Values estimated by a neural network for known or invented materials:

When orthorhombic CdCuRbF6 (space group Imma, orthorhombic) is calculated with ML-r²SCAN shifted to the HSE06 gap, the photon energy hν at the 10 per micron onset of direct absorption is 3.44 eV.